Surrogate-model predictions

With ML-r2SCAN+rVV10, we obtain for BBr3Na (space group P21/m) a hole mass of 3.21 m_e.
Calculations on CaFe2O4-type In2O4Sr with ML-r2SCAN+rVV10, averaged at 300 K yield a mean hole mass of 4.1 mₑ.
Calculations on RbMgPO4·6H2O (space group Pmn21) with ML-r2SCAN+rVV10 yield a hole mass of 19.3 m_e.
Calculations on Bi2Mg4O15Pt2Si2 (space group Fddd) with ML-DFT-r2SCAN yield a hole mass of 2.59 m_e.